A machine-learned model estimated all of the following values to approximate the stated functional; they are not calculations or measurements. Some random noise has been added.

Estimated work of separation for a layer of CuZn(110) on a substrate of Mg-ended cubic perovskite-type KMgF3(001) with 9.6 atoms of Cl per square nanometre sandwiched between them (remark: this method failed a lab check: a work of adhesion's change between two substrates) (ML-r2SCAN+rVV10): 0.43 J/m².
The work of separation (relaxed separated slabs minus the joined interface, per unit area, with the impurity on its preferred side) for the Au(001)/bixbyite-type In2O3(110) boundary decorated with 12.4 H atoms per square nanometre (remark: this method failed a lab check: a work of adhesion's change between two substrates), according to ML-r2SCAN+rVV10, is 0.4 J/m2.
In this work, the relaxed interfacial work of separation for a film of Pd(111) on MoO2(100) (tugarinovite structure) with S at 9.7 atoms per nm² at the interface (remark: not checked against measurements) at the ML-r2SCAN level is 0.5 J/m2.
The interfacial work of separation obtained with ML-r2SCAN for Au(111) on Co-ended CoSi(111) (FeSi structure) with C at a dose of 5.0e14 cm^-2 trapped beneath the film (remark: not checked against measurements) is 1.5 J/m2.
Density functional theory with ML-r2SCAN puts the separation energy per unit area (after relaxation, impurity kept on the side that minimizes the energy) for Pt(111) on Ti-ended Ti2AlC(0001) (211 MAX structure) with 1/3 ML of Mg trapped beneath the film (remark: not checked against measurements) at 4.7 J/m2.
If ML-r2SCAN is used for the Sn(100)/B-ended aluminium diboride-type ScB2(0001) boundary decorated with a sheet density of 9.9e14 O atoms per cm² (remark: not checked against measurements), the resulting separation energy per unit area (after relaxation, impurity kept on the side that minimizes the energy) is 0.8 J/m2.
At the ML-r2SCAN level, the impurity-modified work of separation for Pb(111) on Zr-ended 211 MAX-type Zr2SnC(0001) with O at a dose of 1.3e15 cm^-2 where the two meet (remark: not checked against measurements) is 0.31 J/m2.
If you need the work of adhesion (energy per area to part the interface into relaxed surfaces, leaving the impurity where the energy is lower) for CuAu(101) deposited over 3.2e14 Mn atoms per square centimetre on Ti-ended aluminium diboride-type TiB2(0001) (remark: not checked against measurements), ML-r2SCAN gives about 3.1 J/m2.
The ML-r2SCAN+rVV10 prediction for the relaxed separation work (lower of the values for leaving the impurity on the film or on the substrate) of the interface between Ru(0001) and Ti-ended PbTiO3(100) (tetragonal perovskite structure) containing Mn at 13.0 atoms per nm² (remark: this method failed a lab check: a work of adhesion's change between two substrates) is about 3.0 J/m².
System: the Au(111)/WO3(001) (monoclinic tungsten trioxide structure) boundary decorated with an amount of H equivalent to 0.20 ML (remark: not checked against measurements); functional: ML-r2SCAN; work of separation: 0.22 J/m².
Entry for a layer of Ni(111) on a substrate of RuO2(110) (rutile structure) with 3.8e14 atoms/cm² of Mg sandwiched between them (remark: this method has passed no lab check, and failed one on pairs that react): ML-r2SCAN+rVV10 work of separation (relaxed, with the impurity staying on whichever surface gives the lower energy) = 1.92 J/m2.
